Q: What does ML-HSE06 + spin-orbit coupling give for the Ga0.875In0.125As/Si0.1875Ge0.75Sn0.0625 interface on a (110) InAs0.3125P0.6875 substrate (remark: this method failed a lab check)?
A: The conduction band lineup (second layer measured from the first layer) is 0.08 eV.

Q: What does ML-HSE06 + spin-orbit coupling give for Al0.375Ga0.625P/In0.0625Al0.1875Ga0.75As0.5P0.5 on GaAs(001) (remark: this method failed a lab check)?
A: The conduction band lineup (second layer measured from the first layer) is 0.34 eV.

Task: estimate the ML-HSE06 + spin-orbit coupling result for CdS/InAs0.25P0.75 on GaAs(001) (remark: this method failed a lab check).
Answer: conduction band lineup (second layer measured from the first layer) 0.26 eV

Q: What does ML-HSE06 + spin-orbit coupling give for the In0.8125Ga0.1875As0.5P0.5/In0.125Ga0.875As0.125Sb0.875 interface on a (001) InAs substrate (remark: this method failed a lab check)?
A: The conduction band lineup (second layer measured from the first layer) is 0.46 eV.

Task: estimate the ML-HSE06 + spin-orbit coupling result for the MgTe0.6875S0.3125/In0.4375Ga0.5625As0.75Sb0.25 interface on a (001) GaSb substrate (remark: this method failed a lab check).
Answer: conduction band lineup (second layer measured from the first layer) -1.37 eV

Q: What does ML-HSE06 + spin-orbit coupling give for the Ga0.875In0.125Sb/In0.0625Al0.625Ga0.3125Sb interface on a (001) GaSb substrate (remark: this method failed a lab check)?
A: The conduction band lineup (second layer measured from the first layer) is 0.54 eV.

Task: estimate the ML-HSE06 + spin-orbit coupling result for AlP0.125Sb0.875/In0.6875Al0.3125As on In0.75Al0.25P0.9375Sb0.0625(110) (remark: this method failed a lab check).
Answer: conduction band lineup (second layer measured from the first layer) -0.28 eV

Task: estimate the ML-HSE06 + spin-orbit coupling result for the InP0.625As0.375/GaSb0.875P0.125 interface on a (001) In0.9375Al0.0625P substrate (remark: this method failed a lab check).
Answer: conduction band lineup (second layer measured from the first layer) 0.70 eV

Task: estimate the ML-HSE06 + spin-orbit coupling result for the Cd0.4375Zn0.5625Se/AlAs interface on a (110) In0.75Al0.25P0.9375Sb0.0625 substrate (remark: this method failed a lab check).
Answer: conduction band lineup (second layer measured from the first layer) 0.63 eV

Task: estimate the ML-HSE06 + spin-orbit coupling result for the Mg0.625Cd0.375Te/Hg0.375Cd0.625Se0.5625Te0.4375 interface on a (001) CdSe0.625Te0.375 substrate (remark: this method failed a lab check).
Answer: conduction band lineup (second layer measured from the first layer) -1.47 eV

Q: What does ML-HSE06 + spin-orbit coupling give for the Ga0.875In0.125As/In0.5Al0.5As0.1875P0.8125 interface on a (001) In0.25Al0.75As substrate (remark: this method failed a lab check)?
A: The conduction band lineup (second layer measured from the first layer) is 0.49 eV.

Q: What does ML-HSE06 + spin-orbit coupling give for the InSb0.0625As0.9375/GaP interface on a (001) GaSb substrate (remark: this method failed a lab check)?
A: The conduction band lineup (second layer measured from the first layer) is 0.33 eV.

Q: What does ML-HSE06 + spin-orbit coupling give for the GaSb/In0.3125Al0.6875As0.5625Sb0.4375 interface on a (110) GaSb substrate (remark: this method failed a lab check)?
A: The conduction band lineup (second layer measured from the first layer) is -0.01 eV.

Task: estimate the ML-HSE06 + spin-orbit coupling result for the Ga0.25In0.75As/Ga0.875Al0.125Sb interface on a (001) GaSb substrate (remark: this method failed a lab check).
Answer: conduction band lineup (second layer measured from the first layer) 0.96 eV

Q: What does ML-HSE06 + spin-orbit coupling give for the In0.125Al0.3125Ga0.5625N/In0.1875Al0.5Ga0.3125N interface on a (0001) GaN substrate (remark: this method failed a lab check)?
A: The conduction band lineup (second layer measured from the first layer) is 0.04 eV.

Q: What does ML-HSE06 + spin-orbit coupling give for the Al0.625In0.375P/GaP interface on a (001) GaAs substrate (remark: this method failed a lab check)?
A: The conduction band lineup (second layer measured from the first layer) is -0.02 eV.

Task: estimate the ML-HSE06 + spin-orbit coupling result for the InSb/In0.8125Al0.0625Ga0.125Sb interface on a (110) InSb substrate (remark: this method failed a lab check).
Answer: conduction band lineup (second layer measured from the first layer) -0.05 eV

Q: What does ML-HSE06 + spin-orbit coupling give for the Ga0.8125Al0.1875N/Zn0.8125Mg0.1875O interface on a (10−10) GaN substrate (remark: this method failed a lab check)?
A: The conduction band lineup (second layer measured from the first layer) is -0.32 eV.

Task: estimate the ML-HSE06 + spin-orbit coupling result for the Ge/In0.4375Al0.5625As0.375P0.625 interface on a (001) GaAs substrate (remark: this method failed a lab check).
Answer: conduction band lineup (second layer measured from the first layer) 0.15 eV

Task: estimate the ML-HSE06 + spin-orbit coupling result for the Cd0.75Hg0.25Te/CdTe interface on a (001) CdTe substrate (remark: this method failed a lab check).
Answer: conduction band lineup (second layer measured from the first layer) 0.34 eV

Task: estimate the ML-HSE06 + spin-orbit coupling result for the In0.25Al0.1875Ga0.5625P/Mg0.9375Zn0.0625S interface on a (001) Si0.5Ge0.5 substrate (remark: this method failed a lab check).
Answer: conduction band lineup (second layer measured from the first layer) 0.22 eV

Task: estimate the ML-HSE06 + spin-orbit coupling result for the InAs/Al0.8125Ga0.1875As0.125P0.875 interface on a (110) GaAs substrate (remark: this method failed a lab check).
Answer: conduction band lineup (second layer measured from the first layer) 0.59 eV

Q: What does ML-HSE06 + spin-orbit coupling give for the In0.375Ga0.625As0.375P0.625/AlP interface on a (001) AlAs0.875P0.125 substrate (remark: this method failed a lab check)?
A: The conduction band lineup (second layer measured from the first layer) is -0.33 eV.

Task: estimate the ML-HSE06 + spin-orbit coupling result for the Ge0.78125Si0.21875/InP0.375As0.625 interface on a (110) Ge substrate (remark: this method failed a lab check).
Answer: conduction band lineup (second layer measured from the first layer) -0.33 eV

Task: estimate the ML-HSE06 + spin-orbit coupling result for the Sn0.03125Ge0.96875/Ge0.21875Si0.78125 interface on a (001) GaAs substrate (remark: this method failed a lab check).
Answer: conduction band lineup (second layer measured from the first layer) -0.50 eV

Q: What does ML-HSE06 + spin-orbit coupling give for the InP0.9375As0.0625/AlSb0.75As0.25 interface on a (001) InP substrate (remark: this method failed a lab check)?
A: The conduction band lineup (second layer measured from the first layer) is 0.63 eV.

Q: What does ML-HSE06 + spin-orbit coupling give for the In0.875Ga0.125As0.125P0.875/Al0.25In0.75P interface on a (001) In0.25Al0.75As substrate (remark: this method failed a lab check)?
A: The conduction band lineup (second layer measured from the first layer) is 0.40 eV.

Task: estimate the ML-HSE06 + spin-orbit coupling result for the AlP0.0625As0.9375/Mg0.3125Zn0.6875Se interface on a (001) In0.625Al0.3125Ga0.0625P substrate (remark: this method failed a lab check).
Answer: conduction band lineup (second layer measured from the first layer) -0.08 eV

Task: estimate the ML-HSE06 + spin-orbit coupling result for the GaAs/Ge0.5625Si0.4375 interface on a (110) Ge substrate (remark: this method failed a lab check).
Answer: conduction band lineup (second layer measured from the first layer) -0.11 eV

Task: estimate the ML-HSE06 + spin-orbit coupling result for the Ga0.875In0.125As/In0.5Al0.125Ga0.375As0.6875P0.3125 interface on a (001) GaAs substrate (remark: this method failed a lab check).
Answer: conduction band lineup (second layer measured from the first layer) 0.04 eV

Task: estimate the ML-HSE06 + spin-orbit coupling result for the AlSb0.6875As0.3125/In0.5Al0.5As0.0625P0.9375 interface on a (001) In0.375Ga0.625As substrate (remark: this method failed a lab check).
Answer: conduction band lineup (second layer measured from the first layer) -0.17 eV

Q: What does ML-HSE06 + spin-orbit coupling give for the In0.5Al0.5As0.875Sb0.125/Al0.1875Ga0.8125As0.625P0.375 interface on a (001) GaAs substrate (remark: this method failed a lab check)?
A: The conduction band lineup (second layer measured from the first layer) is 0.24 eV.